LaGe on ZnO(10-10) was studied in ML-r2SCAN with HSE06 band edges (remark: this method failed a lab check), where its n-type SBH equals -0.35 eV.